Machine-learning estimates, not calculations

formula; space group; system; functional; result
4H-SiC; -; Ga_Si-Zn_Si complex; ML-estimated HSE06; binding energy, neutral complex from neutral partners 0.28 eV
zinc-blende GaP; -; Li on the Ga site next to a P_i interstitial; estimated HSE06; complex binding energy for total charge -1 1.61 eV
MgO; Fm-3m; Sr substituting for Mg beside substitutional N on the O sublattice; estimated HSE06; binding energy (positive if they attract) (N_O(0) + Sr_Mg(0) → N_O–Sr_Mg(0)) 0.17 eV
monoclinic HfO2; -; substitutional Be on the Hf site with interstitial Cu as its nearest neighbour; ML-estimated HSE06; binding energy (positive if they attract) (Be_Hf(0) + Cu_i(+2) → Be_Hf–Cu_i(+2)) 1.61 eV
HfZrO4; Pc; lanthanum atom occupying a hafnium site paired with an oxygen atom at an interstitial site, an ordered alloy; ML-estimated HSE06; binding energy for La_Hf(-1) + O_i(-2) → La_Hf–O_i(-3) 0.35 eV
bixbyite Y2O3; -; Mg on Y's site next to Ti on Y's site; surrogate HSE06; binding energy of the 0 complex 0.48 eV
cubic diamond (C); -; substitutional O on the C site with Ti on the C sublattice as its nearest neighbour; estimated HSE06; complex binding energy, O_C(+1) + Ti_C(0) → O_C–Ti_C(+1) 3.27 eV
diamond cubic Si; -; Se on Si's site next to interstitial Co; estimated HSE06; binding energy (attraction positive) for Se_Si(0) + Co_i(0) → Se_Si–Co_i(0) 0.63 eV
α-Al2O3; -; extra Na atom between lattice sites and an extra H atom between lattice sites side by side; estimated HSE06; neutral binding energy 4.06 eV
germanium; -; extra H atom between lattice sites with the Ru-on-Ge substitution as its nearest neighbour; ML-predicted HSE06; Fermi-level-dependent binding energy at mid-gap 1.2 eV
zinc-blende CdTe; -; H_i-N_i complex; estimated HSE06; defect-pair binding energy for H_i(+1) + N_i(-1) → H_i–N_i(0) 1.41 eV
bixbyite In2O3; -; nearest-neighbour pair of one La atom in place of a host In atom and a single Cl interstitial; ML-predicted HSE06; neutral binding energy 0.28 eV